SrMgPtO4 (Iba2)
functional: ML-r²SCAN
estimated logarithmic volume derivative of the minimum direct bandgap: -1.28 eV

Sc₃AuY₃Si₂ (P6̄2m)
functional: ML-r²SCAN
resistivity–mean free path product along the worst axis: 70 ×10⁻¹⁶ Ω m²

AlLi₃ (Fm3̄m)
functional: ML-r²SCAN
visible transmittance T_vis at a film thickness of 10 nm: 62.7 %

Cu₃Y₂Si (P4/nmm)
functional: ML-r²SCAN
energy width ΔE of the hyperbolic window: 0.000 eV

Pb₃RhLa (I4mm)
functional: ML-r²SCAN
ΔHf (incl. SOC): -0.41 eV per atom

Pmc2₁ AlInN₂(110) [wurtzite (10-10)] on I4̄2d AgGaS₂(101)
functional: ML-r2SCAN+rVV10 with HSE06 band edges
conduction band offset (AlInN₂ relative to AgGaS₂): -0.42 eV

Mg2GaO2(AsO3) (Pbam)
functional: ML-r2SCAN shifted to the HSE06 gap
direct optical absorption coefficient α at λ = 589 nm: 0.0 per μm

Zn₅Pd₂Ca (Immm)
functional: ML-r²SCAN
rms electron group velocity at EF: 7.74 ×10⁵ m/s